Estimates from a network trained on simulations for materials that may not exist

Crystal & Symmetry & System & Method & Remark & Result \\
\hline
Co$_{3}$O$_{4}$ & Pnnm, #58 & - & ML-r²SCAN & - & estimated band gap 0.62 eV \\
Cs18Al5Zn2Sb9P6 & Cc & temperature: 300 & ML-r²SCAN & - & mean lattice thermal conductivity with one isotope of each element at 300 K by the Boltzmann equation in r2SCAN 0.253 W/(m K) \\
amorphous Ti51Fe39Al10 oxynitride with 16% N & - & - & ML-r²SCAN with HSE06's shift & a learned potential made the glass; this method failed a lab check & estimated Tauc gap 3.44 eV \\
NaCuAl$_{2}$Se$_{4}$ & I$\bar{4}$2m, #121 & - & ML-HSE06 & - & electronic permittivity 5.19 \\
CoAl(110) deposited on quartz-structured SiO$_{2}$(0001) & - & - & ML-r²SCAN+rVV10 & this method failed a lab check & work of separation 0.25 J/m² \\
BaSiN$_{2}$ & Cmce, #64 & substitutional C on the N site (C$_{N}$) & ML-HSE06 & further charges may be stable & transition level above valence band (0/-1) 1.42 eV \\
RbHgF3 & Pm-3m & F migration by the vacancy mechanism, charge: -1, path: the easiest & ML-r²SCAN on a learned potential's paths & - & migration barrier 0.16 eV \\
84.4GeO$_{2}$-8.1Ga$_{2}$O$_{3}$-7.5In$_{2}$O$_{3}$ glass (mol%) & - & - & ML-r²SCAN+rVV10 & a learned potential made the glass & formation energy -1.74 eV/atom \\
Ga3NiAl4 & P4/mmm & - & ML-r²SCAN & - & plasma frequency 8.05 eV \\
F-43m BAs(100) on I41/a HfGeO4(112) & - & - & ML-r²SCAN+rVV10 with HSE06 band edges & - & valence offset (film less substrate) 4.09 eV \\
TiTa$_{2}$Mn & P4/mmm, #123 & - & ML-r²SCAN & - & estimated band gap 0.00 eV \\
KCaInBr6 & P-31c & - & ML-r²SCAN+rVV10 & - & formation energy -1.65 eV per atom \\
Fddd SrN6(001) on Cmc21 Si2N2O(110) & - & - & ML-r²SCAN+rVV10 with HSE06 band edges & - & valence offset (film less substrate) 0.10 eV \\
Cd$_{0.9375}$Mg$_{0.0625}$Se$_{0.5625}$Te$_{0.4375}$/Zn$_{0.5}$Mg$_{0.5}$S$_{0.625}$Te$_{0.375}$ heterojunction on CdS$_{0.4375}$Te$_{0.5625}$(001) & - & - & ML-HSE06 + SOC & this method failed a lab check & hole barrier from the first layer into the second 0.08 eV \\
Sc$_{2}$Ba & P6$_{3}$mc, #186 & (0001) slab & ML-r²SCAN & - & surface energy 0.49 J/m² \\
PtPb$_{4}$/O-terminated diamond(001) stack & - & - & ML-r²SCAN with HSE06 band edges & this method failed a lab check & electron barrier 3.04 eV \\
TaO$_{2}$(100) grown on Ba$_{3}$P$_{2}$O$_{8}$(0001) & - & - & ML-r²SCAN+rVV10 & this method failed a lab check & work of separation 0.30 J/m² \\
MnRhIr$_{6}$ & P4/mmm, #123 & - & ML-r²SCAN & - & shear modulus 199 GPa \\
ZnAl2Se4 & I-4 & interstitial Al & ML-r²SCAN with HSE06 band edges & further charges may be stable & transition level above valence band (+1/0) 3.10 eV \\
Si$_{71}$H$_{14}$N$_{8}$O$_{7}$ glass (density 1.809 g/cm³) & - & - & ML-r²SCAN+rVV10 & a learned potential made the glass & Young's modulus 60 GPa \\
Pb$_{3}$Zn electrode on a-Al$_{2}$O$_{3}$ & - & - & ML-r²SCAN & a learned potential made the glass; this method failed a lab check & effective work function 4.05 eV \\
Dy2B4C & Immm & - & ML-PBEsol & - & bulk modulus 173 GPa \\
CoSb/BP(001) stack & - & - & ML-r²SCAN with HSE06 band edges & this method failed a lab check & electron barrier 1.22 eV \\
Na$_{5}$LaW$_{4}$O$_{16}$ & I4$_{1}$/a, #88 & - & ML-HSE06, on the structure from r²SCAN & - & electronic permittivity in HSE06 2.86 \\
TbI(AsO$_{4}$)$_{2}$ & C2/m, #12 & - & ML-r²SCAN+U & - & formation energy -1.71 eV per atom \\
Ca$_{12}$Ni$_{2}$Rh & Fdd2, #43 & - & ML-r²SCAN & - & formation energy -0.07 eV per atom \\
SrHfN2 & P4/nmm & Se on N's site & ML-HSE06 & further charges may be stable & transition level above valence band (+1/0) 2.47 eV \\
ScAu on 4H-SiC(0001) & - & - & ML-r²SCAN & - & interface energy 1.47 J/m² \\
double perovskite Ca$_{3}$WO$_{6}$ & - & neutral vacancy on the O sublattice (V$_{O}$), O-rich & ML-r²SCAN & - & formation energy 6.29 eV \\
LiSr$_{2}$TcP$_{4}$ & P2$_{1}$/m, #11 & - & ML-r²SCAN & - & mean electron effective mass 0.73 electron masses \\
Cu & Fm$\bar{3}$m, #225 & dilute Ti dopant & ML-r²SCAN & - & heat of solution from its element 0.26 eV \\
Nb$_{3}$GaC & Cmcm, #63 & - & ML-r²SCAN & - & plasma frequency 3.31 eV \\